* AuCa2Sr2 (C2/m): ML-r2SCAN imaginary dielectric function ε_2 (interband only) at 0.5 eV 72
* Hf5Ru6Ga2 (I4/mmm): ML-r2SCAN imaginary dielectric function ε_2 (interband only) at 0.5 eV 20